* Cd3Te2Se (Cc), scandium at the cadmium position (Sc(Cd)): ML-HSE06 (remark: further charges may be stable) transition level above valence band (+1/0) 1.50 eV
* BaSb2Y2O7 (R32): ML-r2SCAN electronic permittivity 3.68
* a-SiO2 covered by crystalline HfN: ML-r2SCAN (remark: a learned potential made the glass) unrelaxed work of separation 0.72 J/m²
* In0.5Al0.0625Ga0.4375As/Al0.5In0.5Sb interface on a (110) InP substrate: ML-HSE06 + spin-orbit coupling (remark: this method failed a lab check) electron barrier from the first layer into the second 0.64 eV
* B29Si22Ti49 glass: ML-r2SCAN (remark: a learned potential made the glass) density 4.32 g/cm³
* Y2CuPd (Pmn2_1): ML-r2SCAN formation energy -0.58 eV/atom
* Ti0.59Si0.41O2 glass: an ML model of a learned potential density 3.18 g/cm³
* Ca3BeGe2B6O17 (P21/m): ML-r2SCAN formation energy -2.71 eV/atom
* amorphous Ge14Si10Se48Te28: an ML model of a learned potential density 4.22 g/cm³
* FeSi2 (P6422), Si migration by the interstitial mechanism, path: the easiest: ML-r²SCAN on a learned potential's paths migration barrier 0.88 eV
* K-doped Ir at 600 K: ML-r2SCAN free energy of segregation to grain boundaries -2.12 eV
* Ni5Te2F (I-4c2): ML-r²SCAN+rVV10 formation energy -0.30 eV/atom
* Cs4Rb2EuGe5Br18 (C2/m): ML-r²SCAN+rVV10 electron effective mass 0.44 m_e
* CaTiO3 (100)/SrTiO3 (110) junction: ML-r²SCAN+rVV10 with HSE06 band edges valence offset (film less substrate) -0.43 eV
* In2O3-Al2O3-Ta2O5-TiO2 glass (26.1 mol% Al2O3, 19.8 mol% TiO2 and 15.3 mol% Ta2O5, balance In2O3): ML-r2SCAN (remark: a learned potential made the glass) predicted gap with tail states 3.27 eV
* Ge28Sb21Se51 glass: ML-r²SCAN with HSE06's shift (remark: a learned potential made the glass; this method failed a lab check) predicted Tauc gap 0.91 eV